Rough figures, taken from calculations and perturbed at random

baddeleyite-type HfO2, C_O substitutional defect in the first coordination shell of one Ta atom in place of a host Hf atom; approximate HSE06 (remark: C_O–Ta_Hf(+7) may not be converged; the host may rearrange around C_O(+6); C_O(+6) may not be converged); binding energy for E_F pinned at the host's own trapped hole's level -2.13 eV
4H-SiC (P63mc), Sc occupying one Si site and one C atom in an interstitial position on neighbouring sites; approximate HSE06; association energy for Sc_Si(-1) + C_i(+1) → Sc_Si–C_i(0) 1.09 eV
θ-Al2O3 (C2/m), nearest-neighbor pair of a H interstitial and Hf substituting for Al; approximate HSE06; binding energy for Hf_Al(+1) + H_i(-1) → Hf_Al–H_i(0) 0.71 eV
silicon, Bi_Si substitutional defect paired with the C_i defect at nearest-neighbour distance; approximate HSE06; binding energy evaluated at the valence band's top 0.14 eV